Estimates from a network trained on simulations for known or invented materials

According to ML-r²SCAN+rVV10, the Sn_Ti–Ti_Sn double antisite in TiSnS3 in Pnma (charge: 0) has an energy to exchange two nearby atoms of 1.90 eV.

According to ML-r²SCAN+rVV10, the AgMg(110)/WO2(100) interface (remark: this method failed a lab check) has a work of separation of 1.67 J/m².

According to ML-r²SCAN+rVV10, cubic ZrN(100) grown on tetragonal SrS2(100) (remark: this method failed a lab check) has a work of separation of 1.39 J/m².

At the ML-r²SCAN+rVV10 with HSE06 band edges level, O on Cl's site in C4H3BrClN3 in P21/c (in the growth that favours it most) (remark: further charges may be stable) shows a formation energy with Fermi level in mid gap of 1.19 eV.

At the ML-DFT-r2SCAN level, the Zr5Ge3–GaN(10-10) interface shows an interface energy of 0.69 J/m².

At the ML-DFT-r2SCAN level, Mg3P2Se4S4 in P212121 (at 300 K) shows an isotopically pure lattice thermal conductivity of 1.60 W/(m K).

According to ML-r²SCAN+rVV10, the (011) surface plane of CaSCN in Pnma has an ionization potential of 5.64 eV.

According to ML-r²SCAN and HSE06, magnesium oxalate (MgC2O4) in Amm2 has an electronic permittivity of 2.38.

At the ML-HSE06 + spin-orbit coupling level, InAs0.0625P0.9375/In0.875Ga0.125As0.8125Sb0.1875 on GaSb(110) (remark: this method failed a lab check) shows a hole barrier from the first layer into the second of -0.42 eV.

At the ML-DFT-r2SCAN level, K2LiAsO4 in Pbca (at 300 K) shows an isotopically pure lattice thermal conductivity of 0.87 W/(m K).

At the ML-r²SCAN with HSE06 band edges level, As_Si in osmium sesquisilicide (Os2Si3) in Pbcn (in the growth that favours it most) (remark: further charges may be stable) shows a formation energy with Fermi level in mid gap of 0.51 eV.

According to ML-DFT-HSE06, F_O in yttrium oxide (Y2O3) in Pbcn (remark: further charges may be stable) has a transition level above valence band (+1/0) of 5.43 eV.

According to ML-DFT-r2SCAN, the (10-12) surface plane of Ti5In4 in P6_3/mcm has a surface energy of 1.38 J/m².

According to ML-r²SCAN+rVV10, melt-quenched amorphous GeS9 (remark: a learned potential made the glass) has a density of 2.22 g/cm³.

According to ML-DFT-r2SCAN, a film of Ca3W on HfSiO4, with 4.5 O/nm² at the interface (remark: a learned potential made the glass) has a unrelaxed work of separation of 2.50 J/m².

At the ML-r²SCAN+rVV10 level, amorphous W24Si13Se56Te7 (remark: a learned potential made the glass) shows a formation energy of -0.45 eV/atom.

At the ML-r²SCAN+rVV10 level, the (10-10) surface plane of actinium bromide (AcBr3) in P6_3/m shows an ionization potential of 7.42 eV.

At the ML-DD-RSH-CAM level, Sn_Bi in K12BaY13BiS25 in P1 (remark: further charges may be stable) shows a transition level above valence band (+1/0) of 0.91 eV.

According to ML-DFT-r2SCAN, ordered Y4Zn0.5Cd17.5Rh7 in P-3m1 has a resistivity at 300 K of 41.3 μΩ cm.

At the ML-DFT-r2SCAN level, MoRh7 in Fm-3m shows a plasma frequency of 6.90 eV.

At the ML-r²SCAN+rVV10 with HSE06 band edges level, R-3 ZnSnF6(11-20) on Ia-3 In2O3(100) shows a valence offset (film less substrate) of -2.87 eV.

According to ML-DFT-HSE06, RhTi6C4 in Cmcm has an estimated band gap of 0.00 eV.

According to ML-r²SCAN with hybrid band edges, a Ta0.9Er0.1O2.4/4H-SiC stack (remark: a learned potential made the glass; this method failed a lab check; 4f levels left out) has an electron barrier of 0.34 eV.

According to ML-DFT-r2SCAN, Ba7MgV4N12 in I-4 has a bulk modulus of 81 GPa.

At the ML-r²SCAN+rVV10 level, BL ZnAs2O4 (remark: this method failed a lab check) shows a work of separation of 0.353 J/m².

At the ML-r²SCAN+rVV10 with HSE06 band edges level, the c-BN(110)/cubic SrTiO3(100) heterojunction shows a valence offset (film less substrate) of 0.74 eV.

According to ML-DFT-r2SCAN, a film of AlPd on Al2O3 (remark: a learned potential made the glass) has a unrelaxed work of separation of 1.39 J/m².

At the ML-r²SCAN with HSE06 band edges level, the RuB2–ZnSe(001) interface (remark: this method failed a lab check) shows an electron barrier of 1.00 eV.

According to ML-r²SCAN+rVV10 with HSE06 band edges, V_Na in Na3AsTe3 in P2_13 (remark: further charges may be stable) has a transition level above valence band (+1/0) of 0.27 eV.

According to ML-r²SCAN+U, the (11-20) surface plane of cadmium titanate (CdTiO3) in R3c has an ionization potential of 6.80 eV.

At the ML-r²SCAN+rVV10 with HSE06 band edges level, the Sn(101)/1L WSi2N4 junction (remark: this method failed a lab check) shows an electron barrier of 1.09 eV.

According to ML-r²SCAN with hybrid band edges, a SrTiO3/SiGe stack (remark: a learned potential made the glass; this method failed a lab check) has an electron barrier of 1.67 eV.